Estimates, from a fitted model

For each compound: ML-estimated band gap [eV]; ML-estimated melting point [K]; ML-estimated Young's modulus [GPa]; ML-estimated mean atomic volume [Å^3]
Sr₀.₉₂Ca₀.₀₈Pd₃O₄ = 0.20 1731 160 12.3
In₀.₅P₀.₅Ga₀.₇As₀.₃ = 0.99 998 87 23
Bi₂Ga₀.₃₄Ge₀.₆₆Te₄ (R-3m) = 0.27 811 49.2 31
Rb₃Yb₂Mg₃Bi₃O₁₂ = 2.98 1552 97 15.8
TeTl₂Ge₃O₉ = 3.60 1070 64 16.1
Cd₀.₈₅Mg₀.₁₅Cr₂Se₄ = 1.27 1466 69 22
Cd₃Bi₂S₆ = 1.50 1143 56 24
NaErTe₃Zn = 1.61 1265 37.9 30